This document contains no calculations or measurements, only machine-learned estimates of what each named method would give. Some random noise has been added.

With exchange and correlation described by ML-r²SCAN, the segregation energy per atom (most stable interface position minus a position inside the semiconductor) for the ZrGe2 (C49)/Si(100) interface with Mg on a host lattice site (remark: an idealized interface) is -2.47 eV.
Method: ML-r²SCAN; property: dopant segregation energy; structure: P occupying one Si site at the buried interface of WGe2-covered Si(111) (remark: an idealized interface); value: -1.27 eV.
In ML-r²SCAN, the bulk-to-interface transfer energy (dopant energy at the best interface site minus that in the semiconductor) associated with interstitial Ag sitting between the LaSi2 (ThSi2 type) film and the Ge(100) surface (remark: an idealized interface) is -2.59 eV.
Result for interstitial C at the interface of Lu on Si(110) (remark: an idealized interface), ML-r²SCAN level, minimum segregation energy (interface minus semiconductor interior, at the most favourable site): -3.1 eV.
System: the Mn_i defect at the interface that Si(100) forms with PtIn2 (remark: an idealized interface); functional: ML-r²SCAN; interfacial segregation energy (energy at the preferred interface site, taking the semiconductor interior as zero): -1.7 eV.
Within ML-r²SCAN, the segregation energy (dopant energy at the best interface site minus that inside the semiconductor) for a single Mo interstitial in the interfacial region of Ti2AlN (MAX phase)/Si(100) (remark: an idealized interface) comes to about -2.3 eV.
Note that the ML-r²SCAN segregation energy (final minus initial energy as the dopant leaves the semiconductor interior for the best interface site) for an extra Mo atom between lattice sites at the plane of contact between Y2In (relaxed from COD 1539401) and SiGe(100) (remark: an idealized interface) is -1.71 eV.
According to ML-r²SCAN, the interfacial segregation energy (energy at the preferred interface site, taking the semiconductor interior as zero) for an extra S atom between lattice sites where Yb (fcc) meets SiGe(100) (remark: an idealized interface) equals -6.82 eV.
The table lists the ML-r²SCAN interfacial segregation energy for an interface between TaPt3 and Si(110) containing an interstitial S atom (remark: an idealized interface) as -1.8 eV.
Applied to the Ru_i defect at the boundary between Si(110) and a film of MoNi3 (remark: an idealized interface), ML-r²SCAN gives the interfacial segregation energy as -2.4 eV.
Result for an interface between TiGe2 (C54) and Ge(111) containing the Ga-on-Ge substitution (remark: an idealized interface), ML-r²SCAN level, interface segregation energy (referenced to the dopant inside the semiconductor, negative if the best interface site attracts it): -0.71 eV.
If ML-r²SCAN is used for Ge substituting for Si at the boundary between Si(111) and a film of Pt2Ga3 (remark: an idealized interface), the resulting segregation energy per dopant atom is about 0.41 eV.
With ML-r²SCAN, the segregation energy (dopant energy at the best interface site minus that inside the semiconductor) for substitutional Mg at the junction of ZrSi2 and Si(110) (remark: an idealized interface) is about -3.0 eV.
